Estimates for ideal, clean interfaces

{"compound": "Pt₂Ge(101̄0)/FeNi₃(100) interface", "method": "ML-r2SCAN+rVV10", "separation work [J/m^2]": 4.4}
{"compound": "PdTe(0001)/Fe₃Si(110) interface", "method": "ML-r2SCAN+rVV10", "separation work [J/m^2]": 2.5}
{"compound": "CsAu(110)/Rb₂PtCl₆(100) interface", "method": "ML-r2SCAN+rVV10", "separation work [J/m^2]": 0.5}
{"compound": "Pt₂B(0001)/ZrTe₅(021) interface", "method": "ML-r2SCAN+rVV10", "separation work [J/m^2]": 1.5}
{"compound": "Ag₂BaSnS₄(001)/CaO₂(001) interface", "method": "ML-r2SCAN+rVV10", "separation work [J/m^2]": 0.3}
{"compound": "ScPd₃(100)/TiO₂(112) (I4₁/amd) interface", "method": "ML-r2SCAN+rVV10", "remark": "this method failed a lab check: work of separation", "separation work [J/m^2]": 1.9}
{"compound": "HfTe₃(001)/Nb₂C(100) interface", "method": "ML-r2SCAN+rVV10", "separation work [J/m^2]": 2.2}
{"compound": "WO₃(001)/GdTaO₄(001) interface", "method": "ML-r2SCAN+rVV10", "separation work [J/m^2]": 0.8}